# Surrogate-model predictions for known or invented materials

compound & theory & interface energy [J m⁻²] \\
\hline
C49-TiSi2 on Ga2AsP(001) & ML-DFT (r2SCAN) & 0.72 \\
RhPb–4H-SiC (000-1) interface & ML-DFT (r2SCAN) & 0.81 \\
NbAu$_2$–BAs (110) interface & ML-DFT (r2SCAN) & 1.51 \\
Ir$_2$Si–diamond (110) interface & ML-DFT (r2SCAN) & 3.86 \\
CoSn$_2$–ZnO (000-1) interface & ML-DFT (r2SCAN) & 0.75 \\
Hf$_5$Ga$_3$–O-terminated diamond (110) interface & ML-DFT (r2SCAN) & -4.20 \\
LaH$_2$–3C-SiC (110) interface & ML-DFT (r2SCAN) & 1.68 \\
Zn–AlP (110) interface & ML-DFT (r2SCAN) & 0.84 \\
VIr$_3$–AlN (10-10) interface & ML-DFT (r2SCAN) & 2.86 \\
HfNi2Ga on AlGaN2(0001) & ML-DFT (r2SCAN) & 0.91 \\
Au$_3$Cu–CdS (0001) interface & ML-DFT (r2SCAN) & 0.62 \\
NbNi$_3$–GaP (110) interface & ML-DFT (r2SCAN) & 0.76 \\
Nb–InGaP$_2$ (001) interface & ML-DFT (r2SCAN) & -0.70 \\
Ta$_3$B$_4$–AlGaAs$_2$ (001) interface & ML-DFT (r2SCAN) & 1.77 \\
TaPt$_3$–GaP (110) interface & ML-DFT (r2SCAN) & 1.03 \\
YCu$_2$–F-terminated diamond (110) interface & ML-DFT (r2SCAN) & -4.63 \\